# ML estimates for materials that may not exist (not simulated directly)

When cubic Ag2O(110) grown on cubic KBr(100) is calculated with ML-r²SCAN+rVV10 with HSE06 band edges, the hole barrier from Ag2O into KBr is 2.05 eV. When the Sn(101)/BiOI monolayer contact is calculated with ML-r²SCAN+rVV10, the rigid work of separation is 0.27 J m⁻². We ran ML-DD-RSH-CAM on Zr incorporated on the Y sublattice in SrY2S4 [Pnma, #62] (remark: further charges may be stable) and found that its (+/0) level relative to the valence band maximum is 2.72 eV. We ran ML-r²SCAN+rVV10 on Ag2MgSnS4 [Pc, #7] and found that its CBM effective mass is 0.227 m_e. We ran ML-r2SCAN meta-GGA on In7B8O3(01-13) surface [P-3m1, #164] and found that its E_surf is 0.82 J m⁻². We ran ML-r²SCAN, without spin-orbit coupling, over all directions on SrSi4O9 [P321, #150] and found that its CBM effective mass is 0.55 m_e. When Cd on Cu's site in Cu2CdHfSe4 [Pmn21] is calculated with ML-HSE06 hybrid DFT (remark: further charges may be stable), the (+/0) level relative to the valence band maximum is 1.76 eV. We ran ML-r2SCAN meta-GGA on the (100) surface of HfMgIr [Cmcm] and found that its E_vac − EF is 3.91 eV. We ran ML-RPBE on Cr3W5(101) surface [Pnma, #62] and found that its hydrogen adsorption energy calculated with the RPBE functional is -0.74 eV. We ran ML-r2SCAN meta-GGA on the (10-10) surface of Zr5Sn3B [P63/mcm] and found that its H2O adsorption energy using the regularized-restored SCAN (r²SCAN) functional is -1.00 eV. We ran ML-r²SCAN+rVV10 with HSE06 band edges on Pnma SrY2O4(001) on F-43m ThNiSn(100) and found that its hole barrier from SrY2O4 into ThNiSn is -3.63 eV. When ScPt3 on SiGe(110) is calculated with ML-r2SCAN meta-GGA, the interface energy per unit area is -0.07 J m⁻². We ran ML-r²SCAN+rVV10 on Rb2HgSnSe4(310) surface [I-42m, #121] and found that its E_surf is 0.38 J m⁻². When a-Fe45Co23Si15B17 is calculated with ML-r2SCAN meta-GGA (remark: a learned potential made the glass; the modulus is about 15% above a fully relaxed glass's), the Young's modulus is 179 GPa. We ran ML-r2SCAN meta-GGA on TmNiGa [P3m1, #156] and found that its plasma energy ħω_p is 4.67 eV. We ran ML-r²SCAN+rVV10 on LiCu4S5 [I4/m, #87] and found that its ΔHf is -0.38 eV/atom.